Task: estimate the ML-DFT-r2SCAN result for SmAgP2 (samarium silver phosphide) (P4/nmm).
Answer: hyperbolic spectral bandwidth Δ(ħω) 1.038 eV

Q: What does ML-DFT-r2SCAN give for LaAg2Ga2 (P4/nmm)?
A: The hyperbolic spectral bandwidth Δ(ħω) is 0.000 eV.

Task: estimate the ML-DFT-r2SCAN result for the Sc-Rh-Zn compound ScRhZn11 (C2/m).
Answer: hyperbolic spectral bandwidth Δ(ħω) 0.000 eV

Task: estimate the ML-DFT-r2SCAN result for LaNi12B6 (lanthanum nickel boride) (Cmc21).
Answer: hyperbolic spectral bandwidth Δ(ħω) 0.000 eV

Q: What does ML-DFT-r2SCAN give for Tb2BiO2 (terbium bismuth oxide) (I4/mmm)?
A: The hyperbolic spectral bandwidth Δ(ħω) is 1.499 eV.

Q: What does ML-DFT-r2SCAN give for Ba2Au4GeAs3 (R-3)?
A: The hyperbolic spectral bandwidth Δ(ħω) is 0.000 eV.

Task: estimate the ML-DFT-r2SCAN result for Au3Zn (P63/mmc).
Answer: hyperbolic spectral bandwidth Δ(ħω) 0.000 eV

Q: What does ML-DFT-r2SCAN give for Sc4GeBBi (Cmcm)?
A: The hyperbolic spectral bandwidth Δ(ħω) is 0.000 eV.